Machine-learning estimates for materials that may not exist (not calculations):

Within ML-DFT-r2SCAN, amorphous Si22.6Al11.1Y4.6O47.5N14.2 (remark: a learned potential made the glass) is found to have an estimated band gap including tail states of 3.70 eV.
Within ML-r²SCAN+rVV10, HfN (110) covered by Sn (100) (remark: this method failed a lab check) is found to have an ideal work of separation of 2.23 J/m².
Within ML-HSE06+SOC, In0.25Al0.75P/In0.125Al0.4375Ga0.4375P (substrate: In0.205Ga0.795As(001)) (remark: this method failed a lab check) is found to have a CBO (In0.125Al0.4375Ga0.4375P − In0.25Al0.75P) of 0.05 eV.
Within ML-DFT-r2SCAN, TaCoTeIr (Pmmm) is found to have a modulus of rigidity of 36.8 GPa.
Mn6Nb3Zn2Ir6Au3 (No. 164) was studied in ML-DFT-r2SCAN, where its estimated E_gap equals 0.00 eV.
the NiTe2/ML PdSe2 junction was studied in ML-r²SCAN+rVV10, where its unrelaxed work of separation W_sep equals 0.32 J/m².
The (011) surface plane of potassium hafnium selenide K4HfSe4 (No. 2) was studied in ML-DFT-r2SCAN, where its ionisation energy equals 4.28 eV.
Within ML-r²SCAN, quasi-harmonic to first order, Ti2Zn6GeO12 (No. 15) is found to have a mean linear thermal expansion coefficient at room temperature from r2SCAN of 6.3 ×10⁻⁶ K⁻¹.
Within ML-r²SCAN with HSE06's shift, amorphous Hf21Lu17.2O49.4N12.3 (remark: a learned potential made the glass; this method failed a lab check) is found to have an estimated E_Tauc of 3.92 eV.
Within ML-r²SCAN with HSE06 band edges, interstitial N in ScWN3 (P21/m) (remark: further charges may be stable) is found to have an acceptor ionization energy (1-/0) of 1.80 eV.
TlAsPdO3 (No. 12) was studied in ML-GW (G0W0@r²SCAN), where its estimated E_gap equals 2.55 eV.
Within ML-DFT-r2SCAN, the lithium palladium fluoride Li2PdF5 (No. 63) is found to have an effective mass of holes of 1.61 m_e.